LiZr8Ru3Pt4 (space group P4/mmm, #123) by ML-DFT (r2SCAN) => R at λ = 650 nm 55.8 %
TaNi2B4 (space group P-62m, #189) by ML-DFT (r2SCAN) => R at λ = 650 nm 50.8 %
VRu2Pd (space group P4/mmm, #123) by ML-DFT (r2SCAN) => R at λ = 650 nm 72.1 %
MgIn2Ge (space group Fm-3m, #225) by ML-DFT (r2SCAN) => R at λ = 650 nm 84.7 %
Rh2TaGe (space group Cmcm) by ML-DFT (r2SCAN) => R at λ = 650 nm 53.2 %
CaCr2Ga2C (space group P4/mmm, #123) by ML-DFT (r2SCAN) => R at λ = 650 nm 49.3 %
Zr4NbAl3 (space group P4/mmm, #123) by ML-DFT (r2SCAN) => R at λ = 650 nm 58.1 %
Mg8PtIr2 (space group C2/m) by ML-DFT (r2SCAN) => R at λ = 650 nm 60.5 %
Hf3NbAl6Co (space group Fm-3m, #225) by ML-DFT (r2SCAN) => R at λ = 650 nm 54.7 %
Hf4AuN2Sb (space group P-6m2, #187) by ML-DFT (r2SCAN) => R at λ = 650 nm 60.2 %
La2YNi4Ge3 (space group P-4m2) by ML-DFT (r2SCAN) => R at λ = 650 nm 49.4 %
TlPd2Zn3 (space group P1) by ML-DFT (r2SCAN) => R at λ = 650 nm 69.0 %
Ca2ZnBa3 (space group Pmm2, #25) by ML-DFT (r2SCAN) => R at λ = 650 nm 64.0 %
SrMg42Mn7Ga16Ni6 (space group Imm2, #44) by ML-DFT (r2SCAN) => R at λ = 650 nm 67.1 %
NiRhP6 (space group C2/m, #12) by ML-DFT (r2SCAN) => R at λ = 650 nm 43.4 %
Ga2SiGe6Rh3 (space group Pmn21, #31) by ML-DFT (r2SCAN) => R at λ = 650 nm 50.5 %
Ca2Pd2ZnGe3 (space group Cm) by ML-DFT (r2SCAN) => R at λ = 650 nm 48.6 %
U2Al3Si2 (space group C2/m, #12) by ML-DFT (r2SCAN) => R at λ = 650 nm 56.4 %
VIr6Ge6 (space group P6/mmm, #191) by ML-DFT (r2SCAN) => R at λ = 650 nm 50.3 %
ZrZn2 (space group P63/mmc) by ML-DFT (r2SCAN) => R at λ = 650 nm 56.3 %
NiPdTi2 (space group Pmc21, #26) by ML-DFT (r2SCAN) => R at λ = 650 nm 53.3 %
Y2PdB6 (space group R3) by ML-DFT (r2SCAN) => R at λ = 650 nm 46.0 %
Ni2PdSe6 (space group C2/m, #12) by ML-r²SCAN+rVV10 => R at λ = 650 nm 61.1 %
CuSc2Te2F4 (space group Pmma, #51) by ML-DFT (r2SCAN) => R at λ = 650 nm 28.9 %